A fitted model's guesses for real and hypothetical materials:

Formula	Symmetry	Case	Method	Estimated electronic band gap of the surface [eV]
cesium beryllium fluoride Cs<sub>2</sub>BeF<sub>4</sub>	Pnma	(101) surface plane	ML-r²SCAN	6.33